* Sc₃N₅O₁₂ [No. 230]: ML-r2SCANh ε∞ 3.31
* GaAl₂BN₄ [No. 131]: ML-r2SCAN static dielectric constant ε0 9.8
* Lu2Nb3O7 [C2/m]: ML-r2SCAN bulk modulus B 176 GPa
* scandium cobalt phosphide (ScCo₄P) [No. 216]: ML-r2SCAN heat of formation -0.30 eV/atom